| formula | space group | case | theory | remark | result |
|---|---|---|---|---|---|
| cubic CdIn$_{2}$Se$_{2}$S$_{2}$ | F-43m, cubic | at 300 K | ML-r²SCAN+rVV10 | - | phonon thermal conductivity of the isotopically pure crystal 4.3 W m⁻¹ K⁻¹ |
| film of cubic YMg (100) on cubic SrMnO$_{3}$ (110) | - | - | ML-r²SCAN+rVV10 with HSE06 band edges | this method failed a lab check | Schottky barrier height for electrons -0.08 eV |
| KSb$_{0.25}$Ta$_{0.75}$O$_{3}$/Ba$_{0.5}$Sr$_{0.5}$Sn$_{0.75}$Ge$_{0.25}$O$_{3}$ interface on a (001) BaHf$_{0.25}$Ti$_{0.75}$O$_{3}$ substrate | - | - | an ML model of a dielectric-dependent hybrid + spin-orbit coupling | this method failed a lab check | band offset CBM(Ba$_{0.5}$Sr$_{0.5}$Sn$_{0.75}$Ge$_{0.25}$O$_{3}$) − CBM(KTa$_{0.75}$Sb$_{0.25}$O$_{3}$) -0.80 eV |
| Al$_{0.375}$Ga$_{0.625}$As$_{0.8125}$Sb$_{0.1875}$/In$_{0.5625}$Al$_{0.1875}$Ga$_{0.25}$As$_{0.8125}$Sb$_{0.1875}$ interface on a (001) InP substrate | - | - | ML-HSE06 + spin-orbit coupling | this method failed a lab check | band offset VBM(Al$_{0.375}$Ga$_{0.625}$As$_{0.8125}$Sb$_{0.1875}$) − VBM(In$_{0.5625}$Al$_{0.1875}$Ga$_{0.25}$As$_{0.8125}$Sb$_{0.1875}$) -0.08 eV |
| δ-NbN (100)/orthorhombic V$_{2}$B$_{3}$ (111), fit 2 | - | - | ML-r²SCAN+rVV10 | this method failed a lab check | separation work 2.88 J/m^2 |
| BaPu(VO4)2 | C2/m | - | ML-r2SCAN meta-GGA | - | hole mass 10.2 m₀ |
| amorphous B47C18H20N15 at 2.369 g/cm³ | - | - | ML-r²SCAN+rVV10 | a learned potential made the glass | Young's modulus of elasticity 292 GPa |
| β-AlGaO$_{3}$/β-Al$_{1.5}$In$_{0.25}$Ga$_{0.25}$O$_{3}$ interface on a (010) β-Al$_{0.25}$In$_{0.5}$Ga$_{1.25}$O$_{3}$ substrate | - | - | an ML model of a dielectric-dependent hybrid + spin-orbit coupling | this method failed a lab check | band offset VBM(β-AlGaO$_{3}$) − VBM(β-Al$_{1.5}$In$_{0.25}$Ga$_{0.25}$O$_{3}$) 0.22 eV |